A fitted model's guesses (not first-principles results)

ML-r²SCAN predicts that GdCu3O3 (Pccn) has a static dielectric constant of 13.4.

ML-r²SCANh predicts that ordered Ca2Sn0.5Ge0.5O4 (P-4b2) has a static dielectric constant of 12.4.

ML-r²SCAN predicts that CaP4O11 (R3) has a static dielectric constant of 5.09.

ML-r²SCAN+U and HSE06 gives MgFeCr4O8 (Cm) a static dielectric constant of 10.3.

ML-r²SCAN+U and HSE06 predicts that Ca2MnCrO6 (P21/c) has a static dielectric constant of 32.4.

ML-r²SCAN+U and HSE06 predicts that Fe6O7F5 (P1) has a static dielectric constant of 18.6.

ML-r²SCAN predicts that ordered Ba0.5Sr1.5SiO4 (P-1) has a static dielectric constant of 14.7.

ML-r²SCAN predicts that Sm3CuGeTe7 (P63) has a static dielectric constant of 18.3.